1. Al2Ba2Te5 (space group Aea2), Al vacancy hopping, ion charge: 1, path: the easiest: ML-r2SCAN+rVV10 on a learned potential's paths migration barrier 0.90 eV